Task: estimate the ML-r2SCAN+rVV10 result for ordered Na0.25Li0.75Ca2TlO4 (P21/c, no. 14).
Answer: shear modulus μ 54 GPa